Output of a DFT surrogate for real and hypothetical materials

formula, space group, case, method, remark, result
GdSb(100) on a Lu(0001) substrate, -, -, ML-r2SCAN+rVV10, this method failed a lab check, work of separation 2.0 J/m²
Rh, Fm-3m, dilute Ti solute, ML-r²SCAN, -, heat of solution from its element -2.7 eV
RbAuI2F2, C2/c, -, ML-r2SCAN+rVV10, -, mean electron mass 1.3 electron masses
Ca2ZrWO6, P21/c, -, "ML-HSE06, on the structure from r2SCAN+U", -, electronic permittivity 4.8
In0.5Ga0.5P/In0.75Al0.25As heterostructure on GaAs(001), -, -, ML-HSE06+SOC, this method failed a lab check, electron barrier from the first layer into the second -0.4 eV
K5Na3Mo4O16, P1, H in an interstitial position, ML-HSE06, further charges may be stable, transition level above valence band (0/-1) 5.0 eV
Zn5Ga4Ni4Ag5, P63/mcm, -, ML-r²SCAN, -, energy of formation -0.1 eV per atom
La8IrPt3, R-3m, -, ML-r2SCAN+rVV10, -, shear modulus 13 GPa
P63/mmc PtSn(10-11) on R3m GeTe(11-20), -, -, ML-r2SCAN+rVV10, this method failed a lab check, work of separation 1.5 J/m²
Sc5BiSb3As, R3m, -, ML-r2SCAN+rVV10, -, bulk modulus 75 GPa
R-3c Al2O3(01-12) on Fd-3m Si(100), -, -, ML-r2SCAN+rVV10 with HSE06 band edges, -, valence offset (film less substrate) -4.7 eV
Pt(111)–B-terminated CuAl2-type W2B(001) interface, -, -, ML-r2SCAN+rVV10, this method failed a lab check, work of separation 4.5 J/m²
ordered Sc0.2Al0.8N, P63mc, "neutral N vacancy, N-rich conditions", ML-r²SCAN, -, defect formation energy 4.9 eV
CaAl2As2O7, R32, -, ML-DD-r2SCANH with spin-orbit coupling, -, estimated band gap 7.2 eV
Ti3CoAu, Cmcm, (130)-oriented surface, an ML model of the study of adsorption in HSE06+D4 (starting from r2SCAN's structures), -, adsorption energy of OH by HSE06+D4 -2.4 eV
AgZn2As, R3m, -, ML-r²SCAN, -, plasma frequency 4.0 eV